Estimates from a network trained on simulations (not simulated directly).

[ML-r²SCAN] rhombohedral NbAl₈Cr₇ in R-3m, #166, neutral vacancy on the Cr sublattice (VCr), in the chromium-rich limit: ΔEf = 0.95 eV
[ML-r²SCAN] monoclinic Zn₂HgSb₂N₄ in Cm, #8, neutral vacancy on the Zn sublattice (VZn), in the zinc-rich limit: ΔEf = 2.45 eV
[ML-r²SCAN] rhombohedral Ca₃P₉Al₃₆C in R3m, #160, neutral vacancy on the C sublattice (VC), in the carbon-rich limit: ΔEf = 1.52 eV
[ML-r²SCAN] Li2HgGeTe4 in I-4, neutral Te vacancy, Te-rich: ΔEf = 1.51 eV